Approximate values from a learned model for known or invented materials

formula, space group, system, method, remark, result
Be2Hf, P6_3/mmc, -, ML-HSE, -, estimated band gap Eg 0.00 eV
RhNi2Y3Sb3, Pnma, "neutral missing Y atom, Y-rich growth conditions", ML-r²SCAN, -, formation enthalpy 3.35 eV
Ca3Ge3Al8, C2/m, -, ML-r²SCAN, -, plasma frequency 3.93 eV
CoAl(110) on ZnTiO3(10−14) (ilmenite structure), -, -, ML-r²SCAN+rVV10, this method failed a lab check, work of interfacial separation per unit area 1.48 J/m^2
N3Zn2Tl2, P2/m, (001) face, ML-r²SCAN, -, E_ads(H) from r2SCAN -0.45 eV
InAlSb (In fraction 0.1875)/GaAsSb (Sb fraction 0.8125) interface (substrate: InP0.875Sb0.125(001)), -, -, ML-HSE06 + SOC, this method failed a lab check, hole barrier from In0.1875Al0.8125Sb into GaAs0.1875Sb0.8125 -0.14 eV
AuPb3 in contact with BAs (110), -, -, ML-r²SCAN, -, areal energy density of the interface 1.07 J/m^2
GdCa2O3, P-3m1, -, ML-r²SCAN, -, E_f -3.12 eV per atom
In0.25Ga0.75As0.75Sb0.25/Si on Si(001), -, -, ML-HSE06 + SOC, this method failed a lab check, electron barrier from In0.25Ga0.75As0.75Sb0.25 into Si -0.22 eV
RhBa3Se5, P4/mbm, -, ML-r²SCAN, -, estimated band gap Eg 0.00 eV
GdTa3O9, C2/m, -, "ML-r²SCAN+rVV10, averaged at 300 K", -, average effective mass of holes 2.57 mₑ
C12H18O4, Cc, -, ML-r²SCAN+rVV10, -, E_f -0.29 eV per atom
Li10Y3Zr2Ga3O18, P-1, -, ML-HSE, -, ion-clamped dielectric constant 3.29
WCs2Cl4F2, C2/m, "(100) face, from the bulk band edges", ML-HSE, -, valence band maximum below the vacuum level 5.36 eV
Pb8U3Cr5O32, P-1, -, ML-r²SCAN, -, mean κ_lat at 300 K with no phonon–isotope scattering (r2SCAN phonon BTE) 0.99 W/m·K
YSnO2N, P63cm, "O migration by the vacancy mechanism, charge: -2, path: the easiest", ML-HSE06 on a learned potential's paths, -, migration barrier Em 1.01 eV